{"compound": "amorphous silicon-nitrogen-oxygen-hydrogen (66 at.% Si, 16 at.% N, 7 at.% O and 11 at.% H, density 2.493 g/cm³)", "method": "ML-r2SCAN+rVV10", "remark": "a learned potential made the glass", "bond length (mean) [Å]": 2.099}
{"compound": "Mg4Cr3Ga", "space_group": "P2/c", "method": "ML-r²SCAN", "minimum unscreened ħω_p over polarizations [eV]": 1.95}
{"compound": "AgAl3Sb2Se2", "space_group": "P-4m2", "method": "ML-r2SCAN shifted to the HSE06 gap", "limiting efficiency of a 0.5-micrometre-thick solar cell based on the direct absorption spectrum [%]": 24.4}
{"compound": "Zr2Pd4Zn3", "space_group": "Fmmm", "method": "ML-r²SCAN", "average interband contribution to Im(ε) in the 800–2500 nm range": 41.6}
{"compound": "YMg2In3", "space_group": "Pmc21", "method": "ML-r²SCAN", "largest intraband plasma frequency [eV]": 4.43}
{"compound": "Li2CdTiO4", "space_group": "I-4", "method": "ML-r²SCAN", "effective mass of holes in the c direction [m₀]": 4.5}
{"compound": "Na2Zn3S4", "space_group": "P42/ncm", "method": "ML-DD-r2SCANH with spin-orbit coupling", "energy by which the lowest direct gap exceeds the band gap with the DD-r2SCANH functional [eV]": 0.000}
{"compound": "PdGe4Mn4", "space_group": "I4/mmm", "method": "ML-r²SCAN", "imaginary part of the interband dielectric function at 0.75 eV": 50.2}